crystal; symmetry; functional; remark; result
CuMgBeAlS4 (120); I-4; ML-r2SCAN+rVV10; -; IP 5.41 eV
CaNb6In6PdW (100); Pm; ML-r²SCAN; -; surface energy 1.10 J m-2
KCl (110)/Cu3NbSe4 (110) stack; -; ML-r2SCAN+rVV10; this method failed a lab check; interface separation energy 0.56 J m-2
Li4NH; I41/a; ML-r²SCAN; without LO-TO splitting; highest-frequency Γ mode without LO–TO splitting 960 cm⁻¹
Pd8Bi (10-10); R-3; ML-r²SCAN; -; surface energy 1.39 J m-2
interface between TiN (001) and C54-type TiSi2 (010); -; ML-r2SCAN+rVV10; this method failed a lab check; work of interfacial separation per unit area 1.68 J m-2
interface between Re (0001) and rutile-type SiO2 (100); -; ML-r2SCAN+rVV10; this method failed a lab check; work of interfacial separation per unit area 0.57 J m-2
amorphous Al53La21Y20Hf6 oxide; -; ML-r2SCAN+rVV10; a learned potential made the glass; Young's modulus (Y) 112 GPa